Neural-network predictions for known or invented materials (not simulated directly):

ML-r²SCAN run on MoIr2O7 in No. 2 finished: G = 86 GPa